Estimated by a model fitted to DFT

formula	functional	remark	work per unit area to separate the interface into two free surfaces [J m-2]
tetragonal Sr2Nb5O9 (001) grown on fcc Ni (111)	surrogate r²SCAN+rVV10	-	2
bcc W (110) grown on cubic NaCl (100)	surrogate r²SCAN+rVV10	this method failed a lab check: work of separation	0.3
orthorhombic TiSi (001) grown on cubic ZrRu (110)	surrogate r²SCAN+rVV10	-	3.4
Fm-3m Cu(100) on I4/mmm Tb2O2Te(103)	surrogate r²SCAN+rVV10	this method failed a lab check: work of separation	1.5
orthorhombic Cu2SnTe3 (010) grown on cubic TiRu (110)	surrogate r²SCAN+rVV10	-	2.2
Pm-3m LaZn(110) on Fm-3m Ni(100)	surrogate r²SCAN+rVV10	-	3.5
fcc Rh (100) grown on cubic Nb3Ge (100)	surrogate r²SCAN+rVV10	-	5.4
fcc Pb (100) grown on hexagonal Ru2B3 (10-11)	surrogate r²SCAN+rVV10	-	1.8
Pm-3m LaZn(110) on I4/mcm RbN3(001)	surrogate r²SCAN+rVV10	this method failed a lab check: work of separation	0.7
bcc Na (111) grown on InSe (0001) (P-6m2)	surrogate r²SCAN+rVV10	this method failed a lab check: work of separation	0.6
rhombohedral Ni3Se2 (10-11) grown on orthorhombic ThS2 (001)	surrogate r²SCAN+rVV10	this method failed a lab check: work of separation	0.8
CsCl-type NdCd (100) grown on rhombohedral LiPb (10-11)	surrogate r²SCAN+rVV10	-	1.9
orthorhombic PtGe2 (010) grown on hexagonal CdS (10-10)	surrogate r²SCAN+rVV10	this method failed a lab check: work of separation	0.8
orthorhombic CuSbS2 (001) grown on c-BN (100)	surrogate r²SCAN+rVV10	-	1.1
β′-TaRu (101) grown on trigonal CdAs2O6 (10-11)	surrogate r²SCAN+rVV10	this method failed a lab check: work of separation	3.4
orthorhombic Si2N2O (110) grown on orthorhombic NaAlF4 (010)	surrogate r²SCAN+rVV10	-	0.9